formula; symmetry; case; functional; remark; result
PtAs2O6; Pmna, No. 53; -; ML-r2SCAN meta-GGA; -; vibrational Helmholtz energy A_vib at 200 K 64.5 meV/atom
FrBCl4; Pnma, No. 62; H_i center, at the chemical potential limit most favorable to the defect; ML-r²SCAN with HSE06 band edges; further charges may be stable; E_f(q = +1, E_F = E_VBM) -1.29 eV
Mn2Ru4InGe (manganese ruthenium indium germanide); R-3m, No. 166; -; ML-r2SCAN meta-GGA; -; smallest intraband plasma frequency 2.33 eV
K4Mn2Br5Cl5O; I4/mmm; -; ML-r²SCAN+rVV10; -; atomization energy per atom 3.18 eV/atom
CaFeTiSb3O12; R3c, No. 161; -; ML-r²SCAN+U; -; frequency of the highest longitudinal optical (LO) mode at the Γ point 835 1/cm
Ba3Y4O9 (barium yttrium oxide); R32, No. 155; -; ML-r2SCAN meta-GGA; -; highest thickness coupling coefficient k_t² 0.00 %
ordered GaAs0.75P0.25; Pmm2, No. 25; -; ML-r²SCAN+rVV10 and r²SCAN; -; ν of the strongest IR band 322 1/cm
Ra(BF4)2; C2/m; -; ML-r²SCAN shifted to the HSE06 gap; -; Abbe number 128
BaCu2SnS4 (barium copper tin sulfide); I222, No. 23; -; ML-r2SCAN meta-GGA; -; B/G ratio 2.28
GeCo4Pt; F-43m; -; ML-r2SCAN meta-GGA; -; lowest plasmon frequency 17.4 eV
Ba5As2O2; Fmmm, No. 69; -; ML-r²SCAN+rVV10 shifted to the HSE06 gap; -; direct optical absorption coefficient α at λ = 589 nm 9.2 per μm
In0.5625Al0.4375As0.9375Sb0.0625–Al0.875In0.125P heterointerface, pseudomorphic on Ge(110); -; -; ML-HSE06 with spin–orbit coupling; -; predicted bandgap of In0.5625Al0.4375As0.9375Sb0.0625 0.97 eV